Estimates, from a fitted model

Columns: ML-estimated Debye temperature [K]; ML-estimated room-temperature thermal conductivity [W/(cm K)]; ML-estimated T_m [K]
La2GeRh9 297 0.12 1848
Rb0.9Cs0.1F 218 0.012 1003
Hf3Si3Pt2 331 0.11 2354
Rb3Fe2Bi5O12 226 0.013 1117
Cd12Ge17(Al4O29)2 475 0.032 1584
N2LiAu3 181 0.047 923
LuCuBi 214 0.031 1448
CoPPt 327 0.12 1383
Pr0.85Ce0.15 [P63/mmc] 143 0.078 1094
Dy0.995Eu0.005OCl 312 0.036 1747
Mn7Au3 294 0.33 1478
Na3CaC2BrO6 366 0.013 1104
Sr2CuAu2 [C2/m, no. 12] 171 0.28 1008
CuPdBi 192 0.20 934
NdPd2Sb2 207 0.16 1556
NiCuSi 430 0.41 1212
Fe0.68Mn0.32Pt [P4/mmm, no. 123] 308 0.44 1791
LuZnGaO4 [R-3m, no. 166] 441 0.09 2037
La6HfO12 391 0.024 2424
Al2Nb3C 455 0.08 2184
TaSeO 222 0.069 1633
AuLi3Ru2Sb2Ti2 275 0.046 1319
Re0.22Mo0.78 409 0.31 2566
Ga2Pt2Pb 182 0.21 1095